Estimates from a network trained on simulations for possibly hypothetical materials (not calculations)

We ran ML-PBEsol on hexagonal CrAu6In2 [P-62m] and found that its shear modulus is 23.8 GPa.

We ran ML-r²SCAN on monoclinic Tl7Ga4SiNi8 [Pm] and found that its shear modulus is 19.0 GPa.

When cubic Y4HfZr4N6 [Fm-3m] is calculated with ML-r²SCAN, the shear modulus is 96 GPa.

When cubic Zn4AlS8 [F-43m] is calculated with ML-r²SCAN, the shear modulus is 17.6 GPa.

When hexagonal KPrSe2 [P63/mmc] is calculated with ML-r2SCAN+rVV10, the shear modulus is 22.9 GPa.

When TiPtCu2Zn [Imm2] is calculated with ML-r²SCAN, the shear modulus is 53 GPa.

We ran ML-r²SCAN on Zr5Mn4Ni [P4/mmm] and found that its shear modulus is 39.8 GPa.

We ran ML-PBEsol on rhombohedral Sc3Hf4O12 [R3] and found that its shear modulus is 83 GPa.

When orthorhombic Cu5RuO4 [Pmmm] is calculated with ML-r²SCAN, the shear modulus is 19.5 GPa.

We ran ML-r²SCAN on monoclinic ScMg2Ag8 [C2/m] and found that its shear modulus is 28.7 GPa.

We ran ML-PBEsol on cubic Lu3AlC [Pm-3m] and found that its shear modulus is 81 GPa.

When monoclinic Ba3Sr2HfZn3Ga5 [C2/m] is calculated with ML-r²SCAN, the shear modulus is 18.6 GPa.